Na2CdSnS4 (space group #82) by ML-HSE06 hybrid DFT → optical permittivity ε_opt 4.1
ordered Cs1.75Rb0.25LiCrF6 (space group #10) by ML-HSE06 hybrid DFT → optical permittivity ε_opt 2.2
GaSiAs (space group #31) by ML-r²SCAN and HSE06 → optical permittivity ε_opt 11
BaSr2Cr3CuAg2O9 (space group #9) by ML-r2SCAN meta-GGA → optical permittivity ε_opt 5.8
InTa4Se8 (space group #160) by ML-HSE06 hybrid DFT → optical permittivity ε_opt 11
K5Fe4Si4O16F (space group #82) by ML-r2SCAN meta-GGA → optical permittivity ε_opt 2.7
Cu2SnPS4F (space group #148) by ML-HSE06 hybrid DFT → optical permittivity ε_opt 6.5
ZnCrAlTeSe3 (space group #1) by ML-r²SCAN and r²SCAN+rVV10 → optical permittivity ε_opt 8
TbTiSi2BrO10 (space group #35) by ML-r2SCAN meta-GGA → optical permittivity ε_opt 3.8
H8C7O2 (space group #1) by ML-r2SCAN meta-GGA → r2SCAN electronic dielectric constant 2.7
Na3MoO3F3 (space group #146) by ML-HSE06 hybrid DFT → optical permittivity ε_opt 2.4
Ba3ZrSn3S10 (space group #9) by ML-HSE06 hybrid DFT → optical permittivity ε_opt 5.6